# Predictions of a model fitted to DFT for real and hypothetical materials

Compound; Space group; Theory; Hole effective mass [m0]
Ba3Ra2Nb10O30; Amm2; ML-r²SCAN; 2.81
NiZn2O4; P1, triclinic; ML-r2SCAN+U; 4.0